All results below come from a machine-learned surrogate that estimates what the named method would give; none is a calculation or measurement. Some random noise has been added.

Our ML-DFT-r2SCAN estimate of the interface segregation energy for a single Ta interstitial at the boundary between germanium(100) and a film of a-PrYO3 (remark: an idealized interface; a learned potential made the glass) is about -3.3 eV.
The entry for the complex formed by a germanium vacancy and interstitial iron in germanium records the ML-DFT-HSE06 complex binding energy for neutral pair from neutral constituents (energy cost of separating the pair) as 3.2 eV.
System: a substitutional P atom placed at the trivanadium silicide (A15)-on-germanium(110) interface (remark: an idealized interface); functional: ML-DFT-r2SCAN; interfacial segregation energy: -2.4 eV.
We consider the nearest-neighbour configuration of an adsorbed H atom and Ba substituting for W in ML tungsten disulfide, for which the ML-DFT-HSE06 binding energy (separated minus paired, all defects neutral) is about 1.7 eV.
If you need the film-substrate work of separation (including relaxation, with the impurity remaining on the surface where it is more stable) for palladium(111)/tantalum pentoxide (100) with 6.6 N atoms per square nanometre between film and substrate (remark: this method failed a lab check: a work of adhesion's change between two substrates), ML-r2SCAN+rVV10 gives 0.40 J m-2.
For the pair binding energy for neutral pair from neutral constituents (positive means attraction) of a vacancy of O next to Ba on Sr's site in tetragonal SrTiO3 (I4/mcm), ML-DFT-HSE06 yields 0.7 eV.
Property: work of separation after relaxation; system: an overlayer of silver(001) on W-terminated tungsten carbide (0001) with C at a dose of 6.8e14 cm^-2 at the buried interface (remark: this method has passed no lab check, and failed one on pairs that react); ML-r2SCAN+rVV10 value: 2.1 J m-2.
System: a C–F defect pair (C(Ge)–F(Ge)) in zinc-blende Si0.5Ge0.5 (F-43m, an ordered alloy); functional: ML-DFT-HSE06; complex binding energy (neutral pair from neutral constituents, isolated defects minus complex): 0.9 eV.
Estimated interfacial dopant segregation energy for a substitutional B atom located at the SiGe(100)/europium boundary (remark: an idealized interface) (ML-DFT-r2SCAN): about -0.8 eV.
If you need the segregation energy (dopant energy at the best interface site minus that inside the semiconductor) for the Al interstitial at an interface site in the lanthanum/SiGe(100) stack (remark: an idealized interface), ML-DFT-r2SCAN gives -2.6 eV.
The binding energy (positive if they attract) (between neutral defects) that ML-DFT-HSE06 assigns to S-site Se complexed with S-site Br in zincblende ZnS (F4̄3m) is about 0.8 eV.
Q: What is the ML-DFT-r2SCAN minimum segregation energy (interface minus semiconductor interior, at the most favourable site) for TaMoN on germanium(100) with the Mn interstitial at the interface (remark: an idealized interface)? A: -2.8 eV.
As for a complex of a Ru interstitial defect and Fe incorporated on the Si sublattice in zinc-blende SiGe (modeled as an ordered alloy), the association energy (positive = bound) for neutral defects with ML-DFT-HSE06 comes out at about 1.87 eV.
